Surrogate-model predictions

Within ML-predicted r²SCAN+rVV10, FeAl6(001) on top of Ca2PI(0001) (remark: this method failed a lab check: work of separation) is found to have a W_sep of 0.27 J/m2.

Within ML-predicted r²SCAN+rVV10, R3c Ag3AsS3(11-20) on I4/mcm TlSe(100) is found to have a W_sep of 0.39 J/m2.

Tl(0001) on LiNbO3(11−20) (lithium niobate structure) was studied in ML-predicted r²SCAN+rVV10 (remark: this method failed a lab check: a work of adhesion's change between two substrates), where its W_sep equals 0.41 J/m2.

In(101) on Nb2O5(111) (B-type pentoxide structure) was studied in ML-predicted r²SCAN+rVV10 (remark: this method failed a lab check: a work of adhesion's change between two substrates), where its W_sep equals 0.53 J/m2.

LaYO3(100) on top of ThOS(001) was studied in ML-predicted r²SCAN+rVV10, where its W_sep equals 1.23 J/m2.

Cu(110) on top of SnS2(0001) was studied in ML-predicted r²SCAN+rVV10 (remark: this method failed a lab check: work of separation), where its W_sep equals 1.38 J/m2.

Cr3Si(111) on top of HfTe2(0001) was studied in ML-predicted r²SCAN+rVV10, where its W_sep equals 1.47 J/m2.

Within ML-predicted r²SCAN+rVV10, Pbcn V2C(110) on R-3c GaF3(10-14) (remark: this method failed a lab check: work of separation) is found to have a W_sep of 3.01 J/m2.

Within ML-predicted r²SCAN+rVV10, P6/mmm VB2(10-12) on Fm-3m PaN(111) is found to have a W_sep of 4.02 J/m2.

Within ML-predicted r²SCAN+rVV10, ZnGeP2(101) on top of AlP(110) is found to have a W_sep of 1.11 J/m2.

Within ML-predicted r²SCAN+rVV10, P-62m SrAs(10-10) on Pnnm CaCl2(100) is found to have a W_sep of 0.79 J/m2.

Ta2Se3(10-1) on top of Nb3Al2C(100) was studied in ML-predicted r²SCAN+rVV10, where its W_sep equals 1.57 J/m2.

Fm-3m Ca(111) on Fm-3m CoSi2(111) was studied in ML-predicted r²SCAN+rVV10, where its W_sep equals 3.08 J/m2.

SrHg(111) on top of Ba2MgWO6(111) was studied in ML-predicted r²SCAN+rVV10 (remark: this method failed a lab check: work of separation), where its W_sep equals 1.8 J/m2.

Within ML-predicted r²SCAN+rVV10, I4/mmm WSi2(110) on P-3m1 Sc2C(0001) is found to have a W_sep of 3.56 J/m2.

cubic GaN(100) on top of AgLaOS(001) was studied in ML-predicted r²SCAN+rVV10, where its W_sep equals 2.32 J/m2.

Ta(110) on top of BiO2(100) was studied in ML-predicted r²SCAN+rVV10 (remark: this method failed a lab check: work of separation), where its W_sep equals 5.04 J/m2.

Within ML-predicted r²SCAN+rVV10, Fd-3m LaPt2(111) on Pm-3m VIr3(111) is found to have a W_sep of 3.79 J/m2.

BaNiO3(11-20) on top of AgTaF6(001) was studied in ML-predicted r²SCAN+rVV10, where its W_sep equals 0.98 J/m2.

Within ML-predicted r²SCAN+rVV10, V3Ge(111) on top of ScPd3(111) is found to have a W_sep of 3.47 J/m2.

Within ML-predicted r²SCAN+rVV10, Th3N4(0001) on top of CaGe2O5(100) is found to have a W_sep of 1.3 J/m2.

Ca2SiO4(100) on top of MgAl2C2(10-11) was studied in ML-predicted r²SCAN+rVV10, where its W_sep equals 1.52 J/m2.

Within ML-predicted r²SCAN+rVV10, Fm-3m Co2MnSn(110) on Immm RbO(011) (remark: this method failed a lab check: work of separation) is found to have a W_sep of 0.48 J/m2.

6H SiC(10-10) on top of CaPtO3(010) was studied in ML-predicted r²SCAN+rVV10, where its W_sep equals 3.3 J/m2.